# Machine-learning estimates for materials that may not exist (not calculations)

diniobium pentoxide (C2/c, No. 15), Sn_{Nb}, in the growth limit that most favours this defect by ML-r²SCAN with HSE06 band edges (remark: further charges may be stable) => defect formation energy E^f for a mid-gap Fermi level 0.60 eV
CaZrO3 (Pnma), Li on Ca's site, in the growth that favours it most by ML-r²SCAN with HSE06 band edges (remark: further charges may be stable) => defect formation energy E^f for a mid-gap Fermi level 0.12 eV
NaFr3SiO4 (I4_1/a, No. 88), Fe_{Fr}, in the growth limit that most favours this defect by ML-r²SCAN with HSE06 band edges (remark: further charges may be stable) => defect formation energy E^f for a mid-gap Fermi level 1.98 eV
LuNb4AlMoO16 (C2/c, No. 15), S_{Lu}, in the growth limit that most favours this defect by ML-r²SCAN+rVV10 with HSE06 band edges (remark: further charges may be stable) => defect formation energy E^f for a mid-gap Fermi level 1.19 eV
Mg2ZnS3 (Cc, No. 9), Ni_{Mg}, in the growth limit that most favours this defect by ML-r²SCAN with HSE06 band edges (remark: further charges may be stable) => defect formation energy E^f for a mid-gap Fermi level 0.50 eV
LaNb7O12 (P21/c), Br on O's site, in the growth that favours it most by ML-r²SCAN with HSE06 band edges (remark: further charges may be stable) => defect formation energy E^f for a mid-gap Fermi level 1.91 eV
Ag2MgGeSe4 (I-4, No. 82), V_{Mg}, in the growth limit that most favours this defect by ML-r²SCAN with HSE06 band edges (remark: further charges may be stable) => defect formation energy E^f for a mid-gap Fermi level 0.93 eV
K2Nb2PO5F7 (Cc, No. 9), F_{i}, in the growth limit that most favours this defect by ML-r²SCAN with HSE06 band edges (remark: further charges may be stable) => defect formation energy E^f for a mid-gap Fermi level 1.25 eV
strontium imide (Pnma, No. 62), Si_{N}, in the growth limit that most favours this defect by ML-r²SCAN with HSE06 band edges (remark: further charges may be stable) => defect formation energy E^f for a mid-gap Fermi level 5.38 eV
Be2SnSiAs4 (I-4), Co on Sn's site by an ML model of the study of a defect (r²SCAN, against HSE06's band edges) (remark: further charges may be stable) => defect formation energy E_f (E_F at midgap, most favorable chemical potentials) 1.74 eV
La4Si2O7Se3 (I4_1/amd, No. 141), F_{O}, in the growth limit that most favours this defect by ML-r²SCAN with HSE06 band edges (remark: further charges may be stable) => defect formation energy E^f for a mid-gap Fermi level 0.94 eV
CdBeSe2 (Cm, No. 8), Li_{Cd}, in the growth limit that most favours this defect by ML-r²SCAN+rVV10 with HSE06 band edges (remark: further charges may be stable) => defect formation energy E^f for a mid-gap Fermi level -0.29 eV